Machine-learning estimates, not calculations

Q: What does ML-estimated r²SCAN+rVV10 give for cubic VN(100)/orthorhombic PbZrO3(011) (remark: this method failed a lab check: work of separation)?
A: The W_sep is 0.92 J/m2.

Q: What does ML-estimated r²SCAN+rVV10 give for tetragonal NiSi3P4(100)/cubic SrSe(100)?
A: The W_sep is 0.34 J/m2.

Task: estimate the ML-estimated r²SCAN+rVV10 result for tetragonal CoPt(001)/cubic ZrRh3(110).
Answer: W_sep 4.53 J/m2

Q: What does ML-estimated r²SCAN+rVV10 give for fcc Cu(111)/rock-salt ThP(100)?
A: The W_sep is 2.13 J/m2.